{"compound": "trigonal AlScCu2O4", "space_group": "P-3m1, no. 164", "method": "ML-r²SCAN", "electron effective mass [electron masses]": 0.77}
{"compound": "orthorhombic Sn3TiO8", "space_group": "Immm, no. 71", "method": "ML-r²SCAN", "electron effective mass [electron masses]": 1.69}
{"compound": "monoclinic NaIO4", "space_group": "P21/c, no. 14", "method": "ML-r²SCAN", "electron effective mass [electron masses]": 0.71}
{"compound": "monoclinic MoRbCl6", "space_group": "C2/c, no. 15", "method": "ML-r2SCAN+U+rVV10", "electron effective mass [electron masses]": 3.5}
{"compound": "tetragonal TiSrNa2O4", "space_group": "I-4, no. 82", "method": "ML-r²SCAN", "electron effective mass [electron masses]": 0.59}
{"compound": "orthorhombic Ag3Y2CsTe5", "space_group": "Cmcm, no. 63", "method": "ML-r2SCAN+rVV10", "electron effective mass [electron masses]": 0.58}
{"compound": "rhombohedral Ga2ZnSe4", "space_group": "R-3m, no. 166", "method": "ML-r2SCAN+rVV10, without spin-orbit coupling, over all directions", "electron effective mass [electron masses]": 0.138}
{"compound": "trigonal MnZnCl6", "space_group": "P-31m, no. 162", "method": "ML-r2SCAN+U+rVV10", "electron effective mass [electron masses]": 5.2}
{"compound": "monoclinic Sr4Li4Sb3As", "space_group": "Pm, no. 6", "method": "ML-r²SCAN", "electron effective mass [electron masses]": 0.45}
{"compound": "trigonal AlSiO3", "space_group": "P-31m, no. 162", "method": "ML-r²SCAN", "electron effective mass [electron masses]": 0.81}
{"compound": "Pd2HfF8", "space_group": "P-421m", "method": "ML-r²SCAN", "electron effective mass [electron masses]": 6.8}
{"compound": "monoclinic Mo2FeCuO8", "space_group": "C2, no. 5", "method": "ML-r2SCAN+U", "electron effective mass [electron masses]": 5.0}
{"compound": "monoclinic C12H18IBi", "space_group": "C2/c, no. 15", "method": "ML-r2SCAN+rVV10", "electron effective mass [electron masses]": 2.30}
{"compound": "monoclinic TiGaMgN3", "space_group": "Cc, no. 9", "method": "ML-r²SCAN", "electron effective mass [electron masses]": 1.39}
{"compound": "triclinic AlNb3P6O24", "space_group": "P1, no. 1", "method": "ML-r²SCAN", "electron effective mass [electron masses]": 7.9}
{"compound": "triclinic Cr2SnBaO8", "space_group": "P-1, no. 2", "method": "ML-r2SCAN+U", "electron effective mass [electron masses]": 6.9}